{"formula": "Sr3Mn3O5(100) surface", "sg": "P-1", "case": "from the bulk band edges", "xc": "ML-r2SCAN", "ionization potential [eV]": 2.9}
{"formula": "Cu2CdHfS4", "sg": "I-4", "case": "(100) surface", "xc": "ML-r2SCAN", "ionization potential [eV]": 5.5}
{"formula": "SiO2-La2O3 glass (molar ratio 87:13)", "xc": "ML-r2SCAN", "remark": "a learned potential made the glass", "predicted band gap including tail states [eV]": 4.5}
{"formula": "La3IrNi3", "sg": "R-3", "case": "(3-2-12) surface", "xc": "ML-r2SCAN", "work function Φ [eV]": 2.8}
{"formula": "MnNbCu4(110) surface", "sg": "P4/mmm", "xc": "ML-r2SCAN", "work function Φ [eV]": 4.5}
{"formula": "Ca2Bi2S5(100) surface", "sg": "P21/c", "case": "from the bulk band edges", "xc": "ML-r²SCAN+rVV10", "ionization potential [eV]": 5.3}
{"formula": "Li3Mn2Be13(0001) surface", "sg": "P-6m2", "xc": "ML-r2SCAN", "surface energy per unit area [J m⁻²]": 1.6}
{"formula": "ordered Si0.75Sn2.25H4O4", "sg": "C2/m", "xc": "ML-r2SCAN", "bulk modulus B0 [GPa]": 16}
{"formula": "Sr3Ca4In4GaAg5", "sg": "C2/m", "xc": "ML-r2SCAN", "predicted band-gap energy [eV]": 0.0}
{"formula": "Cr6CN2", "sg": "P-31m", "case": "neutral Va(N) center, under nitrogen-rich conditions", "xc": "ML-r2SCAN", "ΔEf [eV]": 2.2}
{"formula": "ordered AgGa0.5Al0.5O2", "sg": "C2/m", "case": "temperature: 300", "xc": "ML-r2SCAN", "directionally averaged lattice thermal conductivity κl at 300 K for a monoisotopic composition (Peierls–Boltzmann equation, r2SCAN) [W/mK]": 26}
{"formula": "Ca3Al2Ge2", "sg": "Immm", "case": "Al and Ge on each other's sites, charge: 0", "xc": "ML-r2SCAN", "formation energy of a close antisite pair [eV]": 0.7}
{"formula": "BaGa2GeTe5", "sg": "I-4", "xc": "ML-G0W0 with spin-orbit coupling", "predicted band-gap energy [eV]": 1.3}
{"formula": "amorphous Hf97Ge3 oxide", "xc": "ML-r2SCAN", "remark": "a learned potential made the glass", "static k value": 19}
{"formula": "Ni2FeAl2Ge3O12(OH)", "sg": "P21/m", "xc": "ML-r²SCAN+U", "bulk modulus B0 [GPa]": 155}
{"formula": "CaMgCd2S4", "sg": "Pc", "xc": "ML-r²SCAN+rVV10", "hole eff. mass [m_0]": 2.1}
{"formula": "Ir", "sg": "Fm-3m", "case": "dilute Sn solute", "xc": "ML-r2SCAN", "dissolution energy from the elemental solute [eV]": 0.6}
{"formula": "SrMgP3O2N5", "sg": "P21/c", "case": "La(Sr) center", "xc": "ML-HSE06", "remark": "further charges may be stable", "(+/0) CTL above the VBM [eV]": 4.6}
{"formula": "Sr0.5Pb0.5SnO3/NaTaO3 (substrate: PbZrO3(001))", "xc": "an ML model of a dielectric-dependent hybrid with spin–orbit coupling", "remark": "this method failed a lab check", "electron barrier from Sr0.5Pb0.5SnO3 into NaTaO3 [eV]": 0.2}
{"formula": "PbSnO3/CaHf0.5Sn0.5O3 (substrate: CaSnO3(001))", "xc": "an ML model of a dielectric-dependent hybrid with spin–orbit coupling", "remark": "this method failed a lab check", "electron barrier from PbSnO3 into CaHf0.5Sn0.5O3 [eV]": 2.6}
{"formula": "Mg2Ni2Ge3", "sg": "C2/m", "case": "(001) surface", "xc": "ML-r2SCAN", "surface energy per unit area [J m⁻²]": 0.9}
{"formula": "YCo2AsN", "sg": "Cmcm", "case": "(100) surface", "xc": "ML-r2SCAN", "work function Φ [eV]": 4.0}
{"formula": "tetragonal AgTaF6(001)/tetragonal ZrO2(001) interface", "xc": "ML-r²SCAN+rVV10 with HSE06 band edges", "hole barrier from AgTaF6 into ZrO2 [eV]": 0.1}
{"formula": "Ca3BeNp2N6", "sg": "C2/m", "xc": "ML-r2SCAN", "electron effective mass m* [m_0]": 1.5}